# ML estimates for real and hypothetical materials

[ML-r2SCAN+rVV10] K2Ge3Cl8 in C2/m: predicted E_g = 3.33 eV